Dy4RuZn [F-43m] by ML-r2SCAN -> T_Debye 202 K